Machine-learning estimates, not calculations

1. Fm-3m DyH2(111) on Pm-3n V3Sn(111): surrogate r²SCAN+rVV10 work per unit area to separate the interface into two free surfaces 2.61 J m-2
2. molybdenum(110) in contact with anatase-type titanium dioxide (001): surrogate r²SCAN+rVV10 (remark: this method failed a lab check: a work of adhesion's change between two substrates) reversible work per unit area to separate the interface into two free surfaces 2.22 J m-2
3. Al5C3N(0001) (P63/mmc)/RbPrSe2(0001) (R-3m) interface: surrogate r²SCAN+rVV10 work per unit area to separate the interface into two free surfaces 0.28 J m-2
4. P4/mmm CuAu(001) on Pnma TaVO5(100): surrogate r²SCAN+rVV10 (remark: this method failed a lab check: work of separation) work per unit area to separate the interface into two free surfaces 0.85 J m-2